{"compound": "Pm-3n Nb3Sn(100) on a P41212 SnO2(001) substrate", "method": "ML-r2SCAN+rVV10 with HSE06 band edges", "remark": "this method failed a lab check", "electron barrier [eV]": -0.20}
{"compound": "BiAl0.75Sc0.25O3/La0.5Y0.5AlO3 on SrTiO3(001)", "method": "an ML model of a dielectric-dependent hybrid + spin-orbit coupling", "remark": "this method failed a lab check", "hole barrier from the first layer into the second [eV]": 0.97}
{"compound": "AlAs(001)/ScPt interface", "method": "ML-r2SCAN with HSE06 band edges", "remark": "this method failed a lab check", "electron barrier [eV]": 0.63}
{"compound": "AlAs(110)/Nb2AlC interface", "method": "ML-r²SCAN", "interface energy [J/m²]": 0.91}
{"compound": "AlGaAs (Al fraction 0.0625)/AlGaP (Al fraction 0.0625) grown on GaAs(001)", "method": "ML-HSE06 + spin-orbit coupling", "remark": "this method failed a lab check", "hole barrier from the first layer into the second [eV]": 0.28}
{"compound": "ZnCdSe (Zn fraction 0.5)/InP grown on InP(001)", "method": "ML-HSE06 + spin-orbit coupling", "remark": "this method failed a lab check", "electron barrier from the first layer into the second [eV]": 0.03}
{"compound": "P42/mnm RuO2(100) grown on Pbam Ca2SnO4(111)", "method": "ML-r2SCAN+rVV10", "remark": "this method failed a lab check", "work of separation [J/m²]": 1.27}
{"compound": "amorphous Hf61Nb20Zn19 oxide", "method": "ML-r²SCAN", "remark": "a learned potential made the glass", "static dielectric constant": 19.9}
{"compound": "Y4ZnSeS2", "space_group": "P2/m", "method": "ML-r2SCAN, quasi-harmonic to first order", "mean linear thermal expansion at 300 K by r2SCAN [10⁻⁶/K]": 11.2}
{"compound": "monoclinic CsScHf3N5 (cesium scandium hafnium nitride)", "space_group": "C2/m", "method": "ML-r2SCAN+rVV10", "plasma frequency [eV]": 3.27}
{"compound": "Sc2(SeO3)3", "space_group": "P63/m", "method": "ML-r²SCAN", "hole mass [m_e]": 8.7}
{"compound": "amorphous Si64Ta36 oxynitride with 32% N", "method": "ML-r²SCAN", "remark": "a learned potential made the glass", "predicted gap with tail states [eV]": 2.43}